Estimates, from a fitted model

# ML-estimated formation enthalpy [eV/atom]
cerium monocarbide: -0.47
V2Cr2S5: -1.06
PtZr2: -0.83
Ag3BiS3: -0.21
Zn2Sn: -0.01
calcium dioxide: -2.26
Ni2O: -0.62
Ti3Co: -0.23
Na4Mn3I4O15: -1.26
I4/mcm RbC3: 0.13
Tl2Se5: -0.15
Co4C3: 0.14
indium dihydride: 0.23
CoI3: -0.26
BaZn: -0.20
Sr2CrO5 (C2/m, #12): -2.66